Approximate values from a learned model for real and hypothetical materials (not simulated directly)

According to ML-r2SCAN+U, Cr4Mg3MnO16 (Imm2) has an electron band mass of 5.0 mₑ.
At the ML-r2SCAN+rVV10 with HSE06 band edges level, Fm-3m ZrO2(110) on P-42m AgIn5Se8(001) shows a valence band offset (ZrO2 relative to AgIn5Se8) of -0.88 eV.
According to ML-r2SCAN+U, CaFeKMgO12Si4 (C2) (remark: without LO-TO splitting) has a highest-frequency Γ mode without LO–TO splitting of 1081 1/cm.
At the ML-r2SCAN with HSE06 band edges level, Yb on ZnO(0001) (remark: this method failed a lab check) shows a φBn of -0.05 eV.